Estimated by a model fitted to DFT

Crystal & Functional & Remark & W$_{sep}$ [J/m2] \\
\hline
hexagonal Nb$_{3}$Se$_{4}$(10-10) grown on cubic CdSe(110) & ML-r2SCAN+rVV10 & this method failed a lab check: work of separation & 0.78 \\
Cmmm Ta5B6(010) on I-42d ZnSnSb2(100) & ML-r2SCAN+rVV10 & this method failed a lab check: work of separation & 1.87 \\
α-W(100) grown on tetragonal CoSn$_{2}$(100) & ML-r2SCAN+rVV10 & - & 3.27 \\
α-Ga(001) grown on tetragonal Y$_{2}$BiO$_{2}$(001) & ML-r2SCAN+rVV10 & - & 2.35 \\
I4/mcm Hf2Si(001) on R-3m CuAlO2(11-20) & ML-r2SCAN+rVV10 & this method failed a lab check: work of separation & 2.3 \\
orthorhombic Ni$_{2}$Ge(001) grown on CsCl-type NdCd(100) & ML-r2SCAN+rVV10 & - & 3.75 \\
zinc-blende BeTe(110) grown on orthorhombic AgCuS(010) & ML-r2SCAN+rVV10 & - & 0.72 \\
orthorhombic PtSi(011) grown on cubic MnS(100) & ML-r2SCAN+rVV10 & this method failed a lab check: work of separation & 1.14 \\
Pm-3m TmMg(100) on Pca21 CoAsS(010) & ML-r2SCAN+rVV10 & this method failed a lab check: work of separation & 3.09 \\
fcc Cu(111) grown on cubic YbHg(110) & ML-r2SCAN+rVV10 & - & 2.51 \\
Cmcm CaTi2O4(001) on Pm-3m TiRe(100) & ML-r2SCAN+rVV10 & - & 2.85 \\
Ir(111) bonded to Zr-terminated ZrB$_{2}$(0001) & ML-r2SCAN+rVV10 & this method has passed no lab check, and failed one on pairs that react & 5.92 \\
Al(001) bonded to 4H-type SiC(11−20) & ML-r2SCAN+rVV10 & this method failed its lab check & 2.59 \\
rhombohedral SrSn$_{2}$As$_{2}$(0001) grown on fcc Pd(111) & ML-r2SCAN+rVV10 & - & 2.25 \\
Imm2 Cu2SnTe3(101) on Fd-3m Si(111) & ML-r2SCAN+rVV10 & this method failed a lab check: work of separation & 1.64 \\
tetragonal TiAl$_{3}$(001) grown on cubic NbC(100) & ML-r2SCAN+rVV10 & - & 2.75 \\